Surrogate-model predictions

At the estimated r²SCAN+rVV10 level, P-6m2 ZrTe(10-10) on P-6m2 NbN(10-11) shows a work of interfacial separation of 1.92 J/m^2.

According to estimated r²SCAN+rVV10, Pm-3m PrCd(111) on I4/mcm Mo5Ge3(101) has a work of interfacial separation of 3.03 J/m^2.

At the estimated r²SCAN+rVV10 level, platinum diselenide (0001) on SrSn(010) shows a work of interfacial separation of 0.97 J/m^2.

According to estimated r²SCAN+rVV10, niobium(110) on molybdenum monocarbide (10-11) has a work of interfacial separation of 4.75 J/m^2.

At the estimated r²SCAN+rVV10 level, I41/amd HfSiO4(101) on I41/amd TiO2(101) shows a work of interfacial separation of 1.34 J/m^2.

At the estimated r²SCAN+rVV10 level, Pnma SrCaGe(001) on R-3c GaF3(0001) shows a work of interfacial separation of 2.75 J/m^2.

At the estimated r²SCAN+rVV10 level, bismuth iridate (100) on t-ZrO2(100) (remark: this method failed a lab check: work of separation) shows a work of interfacial separation of 1.62 J/m^2.

According to estimated r²SCAN+rVV10, P-3m1 Nd2O3(0001) on P21/c BaO2H2(001) has a work of interfacial separation of 1.02 J/m^2.